At the ML-r2SCAN+rVV10 level, amorphous bismuth silicon oxide (Bi0.63Si0.37O1.685) (remark: a learned potential made the glass) shows a formation energy per atom of -2.01 eV/atom.
At the ML-r2SCAN+rVV10 with HSE06 band edges level, the Sn-terminated CaSnO3(010)/Sb(0001) interface shows an n-type SBH of 1.44 eV.
According to ML-r2SCAN with HSE06's shift, amorphous Ge-Sb-Te-S (26 at.% Sb, 18 at.% Te and 10 at.% S, balance Ge) (remark: a learned potential made the glass; this method failed a lab check) has an estimated optical band gap Eg from the Tauc plot of 0.30 eV.
At the ML-HSE06 with spin–orbit coupling level, the InAs/Al0.625In0.375As heterojunction, strained to AlAs0.125Sb0.875 (001) (remark: this method failed a lab check) shows a VBO (InAs − In0.375Al0.625As) of 0.10 eV.
At the ML-r2SCAN+U level, K2MnCl2F2 (C2/m) shows an estimated E_gap of 4.59 eV.
According to ML-r2SCAN+rVV10 with HSE06 band edges, WC-type MoP(10-10) on rhombohedral Bi2Te2Se(0001) (remark: this method failed a lab check) has an n-type SBH of -0.37 eV.
At the ML-DFT-r2SCAN level, Ba2CaNb6O18 (barium calcium niobium oxide) (Pm) (at a temperature of 300 K) shows a lattice thermal conductivity κ_pure of isotopically pure material of 2.17 W/(m·K).
According to ML-DFT-r2SCAN, a neutral vacancy on the tantalum sublattice in Ta3Re3O (tantalum rhenium oxide) (Fd-3m) (in the tantalum-rich limit) has an energy of formation of 2.76 eV.
At the ML-DFT-r2SCAN level, paired Cu-on-Pt and Pt-on-Cu antisites in intermetallic Y2PtCu (Pmn21) (charge: 0) shows a swap energy ΔE_swap for two nearby atoms of 0.30 eV.
According to ML-r2SCAN+rVV10, CuAu2TiSe4 (copper gold titanium selenide) (P4/mmm) has a modulus of elasticity in shear of 16.4 GPa.
According to ML-HSE06 with spin–orbit coupling, the In0.625Al0.375As0.875Sb0.125/Al0.5In0.5As heterojunction, strained to InP (001) (remark: this method failed a lab check) has a CBO (In0.5Al0.5As − In0.625Al0.375As0.875Sb0.125) of 0.19 eV.
According to ML-DFT-r2SCAN, InMo3N5 (indium molybdenum nitride) (P3m1) has an estimated E_gap of 0.00 eV.
At the ML-r2SCAN+rVV10 with HSE06 band edges level, P6/mmm LaGa2(0001) on P21/c Ag2SiS3(001) (remark: this method failed a lab check) shows an n-type SBH of 0.35 eV.
According to ML-r2SCAN+rVV10, TeCO (P21/c) has a CBM effective mass of 1.02 m_e.
At the ML-r2SCAN+rVV10 level, amorphous C-H-Ta-O (15 at.% H, 15 at.% Ta and 5 at.% O, balance C, ρ = 2.420 g/cm³) (remark: a learned potential made the glass) shows a formation energy per atom of 0.06 eV/atom.
According to ML-DFT-r2SCAN, the (0001) surface of CuGe6Au (P-3m1) has a specific surface energy of 0.70 J/m².
At the ML-r2SCAN+rVV10 with HSE06 band edges level, Fm-3m Co2MnSi(111) on P-3m1 CaMg2Sb2(10-11) (remark: this method failed a lab check) shows an n-type SBH of 0.39 eV.
At the ML-DFT-r2SCAN level, MoNi/a-HfSiO4 (remark: a learned potential made the glass; this method failed a lab check) shows an effective work function of 4.41 eV.
According to ML-r2SCAN+rVV10 with HSE06 band edges, P21/c NdPO4(011) on I-42d CuInS2(110) (remark: 4f levels left out) has a VBO (NdPO4 − CuInS2) of -3.22 eV.
According to ML-r2SCAN+rVV10, orthorhombic ScAlN2(010) [wurtzite (10-10)] with a tetragonal Cu2S(100) overlayer (remark: this method failed a lab check) has a W_sep of 1.60 J/m².
At the ML-DFT-r2SCAN level, Ca3CdO4 (calcium cadmium oxide) (R-3m) shows an εs of 14.7.
At the ML-DFT-PBEsol level, intermetallic ScPtCu (Cmcm) shows a bulk resistivity at room temperature of 17.1 μΩ-cm.
According to ML-r2SCAN, from the Fermi surface, intermetallic Ti3CuZn12 (P4/mmm) has an average plasma frequency of 4.09 eV.
According to ML-DFT-r2SCAN, a solid solution of tellurium in platinum at a temperature of 600 K has a ΔG_seg at grain boundaries of -0.75 eV.
According to ML-r2SCAN+rVV10, the (141) surface plane of Rb2CoSe2 (rubidium cobalt selenide) (Ibam) has a specific surface energy of 0.33 J/m².
According to ML-DFT-HSE06, C14H10Ta2NiO4S4 (P-1) has an estimated E_gap of 1.98 eV.
According to ML-DFT-r2SCAN, the a-SiO2/a-HfO2 interface with Po–Pm oxide interlayer (cation ratio 50:50) (remark: a learned potential made the glass; this method failed a lab check; the HfO2 is largely crystalline) has a shift in threshold voltage of -0.773 V.
At the ML-DFT-HSE06 level, Tl4KCl6 (thallium potassium chloride) (Cc) shows an estimated E_gap of 1.46 eV.
At the ML model of a learned potential level, amorphous silicon lanthanum aluminum oxide (Si0.51La0.26Al0.23O1.755) shows a mass density (ρ) of 3.54 g/cm3.
According to ML-DFT-r2SCAN, the (102) surface of Ag8Se (I4/mmm) has a work function φ of 4.48 eV.
According to ML-DFT-r2SCAN, Pd in Ir at 400 K has a ΔG_seg at grain boundaries of -0.36 eV.
According to ML-DFT-r2SCAN, the (10-10) surface of Na3YSc2Sn3 (P6422) has a work function φ of 2.89 eV.